TiCr2 on ZnSe(001) by ML-DFT (r2SCAN) -> interface energy E_int 0.46 J/m^2